These calculated values have been blurred a little, so none is exact

crystal & space group & system & functional & remark & result \\
\hline
HfZrO4 & Pc & O_i defect adjacent to Ta on the Hf sublattice, an ordered alloy & approximate HSE06 & - & ε(-1/-2) referenced to the valence band edge 4.8 eV \\
polar orthorhombic HfO2 & Pca21 & O at an interstitial site adjacent to one O atom in an interstitial position & approximate HSE06 & - & thermodynamic charge transition level (+2/0) from the valence band 1.63 eV \\
wurtzite GaN & - & As on N's site next to Mn on Ga's site & approximate HSE06 & - & transition level above valence band (+1/0) 1.49 eV \\
diamond cubic Si & - & extra H atom between lattice sites and Pt substituting for Si on neighbouring sites & approximate HSE06 & at or just beyond a band edge in HSE06 & energy of the -1/-2 transition above the valence band top 1.21 eV \\
hexagonal La2O3 & P-3m1 & Al in place of one La atom next to N in place of one O atom & approximate HSE06 & Al_La–N_O(+5) may not be converged & thermodynamic +5/+4 level above the valence band 1.4 eV \\
α-Al2O3 & - & La in place of one Al atom next to a Cu_i interstitial & approximate HSE06 & the host may rearrange around La_Al–Cu_i(-1) & transition level above valence band (+1/-1) 7.86 eV \\